Rough figures, taken from calculations and perturbed at random.

This section concerns As for Si in the film (site 9, with 6 Ti and 3 Si as neighbours) at a contact of amorphous Ti0.50Si0.50 on Si, sample 1, whose electron barrier height shift in approximate r2SCAN (Ansatz, unrelaxed, k points: 2) is about 0.0 eV.
If you need the band offset VBM(film) − VBM(substrate) for C(100) (Fd-3m) covered by Zr3GeO8(001) (I-42m), approximate r2SCAN+rVV10 with HSE06 band edges gives about -2.48 eV.
The table lists the approximate HSE complex binding energy (neutral defects, > 0 is attractive) for Zn on Ga's site next to a vacancy of P in zinc-blende GaP (F-43m) (remark: v_P can rearrange into a lower defect) as 2.12 eV.
For reference, the approximate r²SCAN lowest energy found at a separation of 4.33 Å relative to the nearest-neighbor pair (charge state +4) for an oxygen divacancy (V(O)–V(O)) in bixbyite indium sesquioxide (#206) is 0.48 eV.
Estimated band offset CBM(second layer) − CBM(first layer) for the interface of Hg0.25Zn0.75S0.6875Se0.1875Te0.125 with Ge, (110) orientation, at the in-plane lattice constant of Ge (remark: this method failed a lab check: barrier for electrons) (approximate HSE06 with spin–orbit coupling): 0.07 eV.
For LaOI on BiOCl (remark: this method failed a lab check: barrier for holes), approximate r2SCAN+rVV10 with HSE06 band edges gives the band offset VBM(bottom layer) − VBM(top layer) as about -1.40 eV.
For S migration by the vacancy mechanism in SiC (P63mc, 4H, on Si's site, paired with a vacancy of Si, charge -2), the maximum E_saddle among steps that move the dopant at the approximate r²SCAN level of theory is about 3.6 eV.
